Properties predicted by machine learning.

We ran ML-r²SCAN+rVV10 on RbK2BAs2 (C2/c, monoclinic) and found that its energy of formation is -0.49 eV per atom. We ran ML-r2SCAN on ordered Mg0.25Cd0.75Te (P-4m2, tetragonal) and found that its electronic permittivity by r2SCAN is 6.61.